Estimated by a model fitted to DFT

{"formula": "P4/mmm MnPd(110) on Pm-3m CoGa(110)", "xc": "estimated r2SCAN+rVV10", "work of separation [J m⁻²]": 3.33}
{"formula": "Im-3m W(110)/I4/m Nb5Se4(110)", "xc": "estimated r2SCAN+rVV10", "work of separation [J m⁻²]": 2.5}
{"formula": "I4/mmm ZrH2(112)/P4_2/nmc HfO2(001)", "xc": "estimated r2SCAN+rVV10", "remark": "this method failed a lab check: work of separation", "work of separation [J m⁻²]": 1.66}
{"formula": "Im-3m K(110)/Fd-3m La2Zr2O7(110)", "xc": "estimated r2SCAN+rVV10", "remark": "this method failed a lab check: work of separation", "work of separation [J m⁻²]": 0.34}
{"formula": "P2_1/c Ca3WO6(001)/F-43m ScPdSb(100)", "xc": "estimated r2SCAN+rVV10", "work of separation [J m⁻²]": 1.23}
{"formula": "Fd-3m LiGa(100) on Fm-3m AcH2(110)", "xc": "estimated r2SCAN+rVV10", "work of separation [J m⁻²]": 1.26}
{"formula": "Pm-3m BaNbO3(100)/P6/mmm ScB2(10-11)", "xc": "estimated r2SCAN+rVV10", "work of separation [J m⁻²]": 2.33}
{"formula": "MoC(10−11) (tungsten carbide structure)/Re(0001) interface", "xc": "estimated r2SCAN+rVV10", "remark": "this method has passed no lab check, and failed one on pairs that react", "work of separation [J m⁻²]": 4.89}
{"formula": "P63/mmc SrAgP(10-10) on Pa-3 PtAs2(100)", "xc": "estimated r2SCAN+rVV10", "work of separation [J m⁻²]": 1.02}
{"formula": "P6_3/mmc VP(10-10)/Im-3m Cr(100)", "xc": "estimated r2SCAN+rVV10", "work of separation [J m⁻²]": 3.5}
{"formula": "Cmcm ZrGe2(001) on Pm-3m NdCd(110)", "xc": "estimated r2SCAN+rVV10", "work of separation [J m⁻²]": 2.08}
{"formula": "Ti-terminated Ti3SiC2(0001) (312 MAX structure)/Al(111) interface", "xc": "estimated r2SCAN+rVV10", "remark": "this method has passed no lab check, and failed one on pairs that react", "work of separation [J m⁻²]": 3.69}
{"formula": "P63/mcm Sc5Si3(10-10) on R-3 Pd20Te7(01-12)", "xc": "estimated r2SCAN+rVV10", "work of separation [J m⁻²]": 3.45}
{"formula": "Pm-3m HfIr3(111)/Fd-3m NdPt2(111)", "xc": "estimated r2SCAN+rVV10", "work of separation [J m⁻²]": 4.14}
{"formula": "R-3m RbTmO2(10-14) on P-3m1 AgScSe2(10-10)", "xc": "estimated r2SCAN+rVV10", "work of separation [J m⁻²]": 0.62}
{"formula": "P4/mmm TaRu(101)/Pa-3 PdSb2(100)", "xc": "estimated r2SCAN+rVV10", "work of separation [J m⁻²]": 2.58}
{"formula": "Pbam Ru5Si3(010) on P6/mmm HfB2(0001)", "xc": "estimated r2SCAN+rVV10", "work of separation [J m⁻²]": 5.51}
{"formula": "TaC(001) (rock salt structure)/V(110) interface", "xc": "estimated r2SCAN+rVV10", "remark": "this method has passed no lab check, and failed one on pairs that react", "work of separation [J m⁻²]": 4.32}
{"formula": "Fm-3m Au(110)/Pnma GdAlO3(100)", "xc": "estimated r2SCAN+rVV10", "remark": "this method failed a lab check: work of separation", "work of separation [J m⁻²]": 1.09}
{"formula": "I-42d CuBSe2(110)/Pnma Ca2Si(001)", "xc": "estimated r2SCAN+rVV10", "work of separation [J m⁻²]": 1.32}
{"formula": "P2_13 PtAl(110)/Fm-3m Rh(110)", "xc": "estimated r2SCAN+rVV10", "work of separation [J m⁻²]": 4.75}
{"formula": "P4/mmm FePt(001) on P63/mmc Sc2O2S(0001)", "xc": "estimated r2SCAN+rVV10", "remark": "this method failed a lab check: work of separation", "work of separation [J m⁻²]": 1.65}
{"formula": "P6/mmm YSi2(10-11) on 4H SiC(11-20)", "xc": "estimated r2SCAN+rVV10", "remark": "this method failed a lab check: work of separation", "work of separation [J m⁻²]": 2.04}
{"formula": "Fd-3m Fe3O4(100)/C2/c Li3TaO4(001)", "xc": "estimated r2SCAN+rVV10", "remark": "this method failed a lab check: work of separation", "work of separation [J m⁻²]": 1.96}